Surrogate-model predictions

Compound & Functional & Remark & Work of separation [J/m²] \\
\hline
CrB(111) [Cmcm] on top of PbClF(001) [P4/nmm] & ML-estimated r²SCAN+rVV10 & this method failed a lab check: work of separation & 0.54 \\
HfB$_{12}$(111) [Fm-3m] on top of Ho(0001) [P6$_3$/mmc] & ML-estimated r²SCAN+rVV10 & - & 4.78 \\
Bi$_2$TeO$_5$(100) [Aem2] on top of Bi$_2$Al$_4$O$_9$(100) [Pbam] & ML-estimated r²SCAN+rVV10 & - & 0.22 \\
CaMg$_2$As$_2$(0001) [P-3m1] on top of SiGe(110) [F-43m] & ML-estimated r²SCAN+rVV10 & - & 0.97 \\
Y$_2$C(0001) [R-3m] on top of VP(10-10) [P6$_3$/mmc] & ML-estimated r²SCAN+rVV10 & - & 2.73 \\
ZrC(100) [Fm-3m] on top of TiGa$_3$(112) [I4/mmm] & ML-estimated r²SCAN+rVV10 & - & 2.18 \\
Mo$_3$Ge(100) [Pm-3n] on top of NbRh$_3$(100) [Pm-3m] & ML-estimated r²SCAN+rVV10 & - & 4.38 \\
Pm-3m YAg(100) on Pm-3m Ti3InN(111) & ML-estimated r²SCAN+rVV10 & - & 2.9 \\
PdTe(10-10) [P6$_3$/mmc] on top of YGe$_3$(021) [Cmcm] & ML-estimated r²SCAN+rVV10 & - & 1.19 \\
TaRu(101) [P4/mmm] on top of RuB$_2$(100) [Pmmn] & ML-estimated r²SCAN+rVV10 & - & 5.06 \\
Cu$_2$ZnSiTe$_4$(001) [I-42m] on top of ZnTe(100) [F-43m] & ML-estimated r²SCAN+rVV10 & - & 0.81 \\
Ru$_5$Si$_3$(010) [Pbam] on top of SrF$_2$(111) [Fm-3m] & ML-estimated r²SCAN+rVV10 & this method failed a lab check: work of separation & 0.58 \\
NbP(103) [I4$_1$md] on top of LaMg(110) [Pm-3m] & ML-estimated r²SCAN+rVV10 & - & 2.63 \\
MoC(10-10) [P-6m2] on top of Sb$_2$Se$_3$(100) [Pnma] & ML-estimated r²SCAN+rVV10 & this method failed a lab check: work of separation & 1.03 \\
Nb$_3$B$_4$(001) [Immm] on top of Fe$_4$N(110) [Pm-3m] & ML-estimated r²SCAN+rVV10 & - & 4.35 \\
Pt$_5$Se$_4$(001) [P2$_1$/c] on top of HfSe$_3$(001) [P2$_1$/m] & ML-estimated r²SCAN+rVV10 & this method failed a lab check: work of separation & 0.6 \\
P6222 NbGe2(10-10) on I4/mmm In(001) & ML-estimated r²SCAN+rVV10 & - & 1.81 \\
TiSi$_2$(010) [Fddd] on top of LiZn(110) [Fd-3m] & ML-estimated r²SCAN+rVV10 & - & 2.16 \\
TiC(100) [Fm-3m] on top of TmAu(111) [Pm-3m] & ML-estimated r²SCAN+rVV10 & - & 2.23 \\
Pt$_2$B(10-10) [P6$_3$/mmc] on top of Cu$_2$O(111) [Pn-3m] & ML-estimated r²SCAN+rVV10 & this method failed a lab check: work of separation & 2.28 \\
Zr$_3$O(0001) [R-3c] on top of NaBr(100) [Fm-3m] & ML-estimated r²SCAN+rVV10 & this method failed a lab check: work of separation & 0.52 \\
P-6m2 TaN(11-20) on P63mc ZnO(11-20) & ML-estimated r²SCAN+rVV10 & this method failed a lab check: work of separation & 2.69 \\
P2/c ScTaO4(110) on R-3m RbLuSe2(10-14) & ML-estimated r²SCAN+rVV10 & - & 0.6 \\
Pm-3m LaB6(111) on Im-3m Fe(111) & ML-estimated r²SCAN+rVV10 & - & 2.64 \\